Estimated by a model fitted to DFT

ML-HSE06 predicts that the In_Hf-Na_Hf pair in polar orthorhombic HfO2 (remark: shallow levels aren't counted) has a ε(-2/-4) referenced to the valence band edge of 1.89 eV.

surrogate DFT-HSE06 predicts that interstitial N adjacent to interstitial vanadium in alpha-quartz SiO₂ (remark: shallow levels aren't counted) has a (−1/−2) defect level above the top of the valence band of 7.68 eV.

ML-estimated HSE06 gives a nearest-neighbor pair of a Mn interstitial and O substituting for N in wurtzite AlN (remark: shallow levels aren't counted) a 0/-1 ionization level above the VBM of 5.09 eV.